Task: estimate the ML-r²SCAN with HSE06's shift result for amorphous La55Nb45 oxide (remark: a learned potential made the glass; this method failed a lab check).
Answer: estimated Tauc gap energy ET 4.68 eV

Q: What does ML-r²SCAN with HSE06's shift give for glassy Ge37Se29Te34 (remark: a learned potential made the glass; this method failed a lab check)?
A: The estimated Tauc gap energy ET is 0.73 eV.

Task: estimate the ML-r²SCAN with HSE06's shift result for glassy Hf0.57Si0.33Al0.1OxNy (N/(N+O) = 0.38) (remark: a learned potential made the glass; this method failed a lab check).
Answer: estimated Tauc gap energy ET 3.94 eV

Q: What does ML-r²SCAN with HSE06's shift give for glassy Ge0.38Ba0.32Si0.23Zr0.07O1.68 (remark: a learned potential made the glass; this method failed a lab check)?
A: The estimated Tauc gap energy ET is 5.21 eV.

Task: estimate the ML-r²SCAN with HSE06's shift result for glassy Hf0.5Pb0.39Si0.11O1.61 (remark: a learned potential made the glass; this method failed a lab check).
Answer: estimated Tauc gap energy ET 3.57 eV

Task: estimate the ML-r²SCAN with HSE06's shift result for amorphous Si58B42 oxide (remark: a learned potential made the glass; this method failed a lab check).
Answer: estimated Tauc gap energy ET 8.22 eV

Q: What does ML-r²SCAN with HSE06's shift give for amorphous Ta68Si19Zr13 oxide (remark: a learned potential made the glass; this method failed a lab check)?
A: The estimated Tauc gap energy ET is 4.83 eV.

Q: What does ML-r²SCAN with HSE06's shift give for glassy Y0.93Nb0.07O1.57 (remark: a learned potential made the glass; this method failed a lab check)?
A: The estimated Tauc gap energy ET is 4.68 eV.